Surrogate-model predictions for possibly hypothetical materials:

Hf3 Mo5 Pd10 Rh18 (P-1) / ML-r2SCAN / resistivity × MFP, worst axis: 22.6 ×10⁻¹⁶ Ω m²
Ca1 Sn2 (R-3m) / ML-r2SCAN / resistivity × MFP, worst axis: 110 ×10⁻¹⁶ Ω m²